Estimates, from a fitted model

# ML-estimated microhardness [GPa]; ML-estimated linear thermal expansivity [×10⁻⁶ K⁻¹]; ML-estimated formation energy [eV/at.]; ML-estimated isotropic shear modulus [GPa]; ML-estimated atomic volume [Å³]
Bi<sub>1.6</sub>As<sub>0.4</sub>Pt is 4.9, 11.1, -0.32, 37.5, 23.6
Os4Pt13 is 1.9, 7.4, 0.07, 116, 14.70
Fe<sub>3.125</sub>Co<sub>0.1487</sub>Ni<sub>0.0262</sub>Ge is 4.4, 12.5, -0.11, 61, 12.21
As2Se5 is 0.48, 24.7, -0.08, 10.1, 27.0
Co<sub>6</sub>ErLiGe<sub>4</sub> is 9, 11.6, -0.40, 82, 13.31
SnMoMn<sub>3</sub>C<sub>3</sub> is 5.5, 11.4, -0.07, 84, 11.31
GaPd<sub>2</sub>Tm<sub>2</sub> is 5.2, 13.6, -0.95, 34.9, 19.75
ScNi<sub>3</sub>B<sub>0.09</sub>C<sub>0.91</sub> is 7.6, 10.3, -0.43, 71, 11.42
GdEuKS<sub>3</sub> is 1.9, 15.7, -2.21, 25.8, 26.7
HfAu is 3.1, 9.1, -0.59, 69, 19.07
Ga<sub>5</sub>Sc<sub>3</sub>O<sub>12</sub> is 15, 7.9, -2.90, 92, 10.70
Ta<sub>0.4</sub>Co<sub>0.6</sub>Te is 2.8, 13.7, -0.34, 23.3, 22.0
Li<sub>3</sub>Ni<sub>3</sub>B<sub>3</sub>Mo<sub>7</sub>Ir<sub>3</sub> is 10, 8.6, -0.29, 95, 12.61
Sr<sub>0.5</sub>Ca<sub>0.5</sub>Al<sub>2</sub>Ge<sub>2</sub> is 4.4, 13.5, -0.45, 40.3, 22.3
Cr<sub>2</sub>Sn is 3.9, 14.5, 0.04, 53, 15.56
Bi<sub>3</sub>Ga<sub>5</sub>O<sub>12</sub> is 6.7, 9.3, -1.83, 54, 12.90
DyS<sub>11</sub> is 1.2, 21.6, -0.46, 8.5, 25.4
Rh<sub>2</sub>Si is 8, 10.8, -0.72, 87, 13.10
Co<sub>7</sub>B<sub>3</sub> is 12, 11.3, -0.23, 106, 8.99
BIrPt is 9, 6.8, -0.21, 82, 12.28
ZrTa2AlP2 is 8.0, 8.1, -0.97, 103, 16.05
Rh<sub>0.9</sub>Zn<sub>0.1</sub> is 2.1, 9.0, -0.06, 130, 13.77
Gd2.94Nd0.06Sc1.994Cr0.006Ga3O12 is 12, 7.9, -3.29, 74, 12.69
Zr2Al0.4Pb0.6C (space group P63/mmc) is 4.3, 8.3, -0.81, 85, 17.66